compound	symmetry	functional	remark	result
Ca2SnBr6(01-12) surface	R-3m, no. 166	ML-r2SCAN+rVV10	-	valence band maximum below the vacuum level 6.4 eV
Li3BeCd2P3	F-43m	ML-r2SCANh	-	static k value 16
Ti2AlN/BAs(001) metal-semiconductor junction	-	ML-r2SCAN with HSE06 band edges	this method failed a lab check	φBn 1.1 eV
Gd6SiSb3S2	C2/m, no. 12	ML-HSE06	-	predicted energy gap 0.0 eV